ML-r²SCAN predicts that KHfTi₂N₄ in P4mm, No. 99 has a G of 76 GPa.

ML-r2SCAN+rVV10 with HSE06 band edges predicts that single-layer MoSSe (S side down) contacted by Cu₃Au(111) (remark: this method failed a lab check) has an n-type Schottky barrier of 0.39 eV.